Estimates, from a fitted model

Near room temperature, the ML-estimated formation enthalpy per atom of Se4SrY2 is -2.4 eV/atom.
Bear in mind that SrLu2Al2O7 has an ML-estimated shear modulus of 124 GPa.
Parameter used for Fe0.36Pd0.64Se — ML-estimated electron effective mass: 1.2 m_e
The room-temperature ML-estimated atomic volume Ω in Cu2H3IN2O4S is 12.9 Å³.